Properties predicted by machine learning (not first-principles results):

Task: estimate the ML-DFT (r2SCAN) result for orthorhombic Ag4La3Si4 (Immm).
Answer: shear modulus 51 GPa

Task: estimate the ML-DFT (r2SCAN) result for monoclinic ScTl2HSe4 (Pm) (remark: without LO-TO splitting).
Answer: highest zone-center phonon 1435 cm-1

Q: What does ML-DFT (r2SCAN) give for monoclinic Sn4BN(100) surface (C2/m)?
A: The surface energy is 0.28 J/m2.

Task: estimate the ML-r2SCAN+rVV10 with HSE06 band edges result for single-layer h-BN on a Sn (100) electrode (remark: this method failed a lab check).
Answer: electron barrier 2.83 eV